Output of a DFT surrogate

a-B₀.₃₆Al₀.₂₄Si₀.₂₄Ti₀.₁₆O₁.₇
functional: ML-r2SCAN+rVV10
remark: a learned potential made the glass
Young's modulus: 63 GPa

a-B₀.₄₅Al₀.₃Si₀.₂₅O₁.₆₂₅
functional: ML-r2SCAN+rVV10
remark: a learned potential made the glass
Young's modulus: 56 GPa

amorphous Si52As33Se15
functional: ML-r2SCAN+rVV10
remark: a learned potential made the glass
Young's modulus: 54 GPa

amorphous C60B30H10 at 2.290 g/cm³
functional: ML-r2SCAN+rVV10
remark: a learned potential made the glass
Young's modulus: 268 GPa

a-La₀.₃₈Pb₀.₂₄Lu₀.₂Hf₀.₁₈O₁.₄₇
functional: ML-r2SCAN+rVV10
remark: a learned potential made the glass
Young's modulus: 73 GPa

a-Zn₀.₄₁Sn₀.₃₈Hf₀.₂₁O₁.₅₉
functional: ML-r2SCAN+rVV10
remark: a learned potential made the glass
Young's modulus: 121 GPa

a-In₀.₄₃Ga₀.₄₂Al₀.₁₅O₁.₅
functional: ML-r2SCAN+rVV10
remark: a learned potential made the glass
Young's modulus: 114 GPa

a-Al₄₅B₄₉Ta₆
functional: ML-DFT-r2SCAN
remark: a learned potential made the glass; the modulus is about 15% above a fully relaxed glass's
Young's modulus: 168 GPa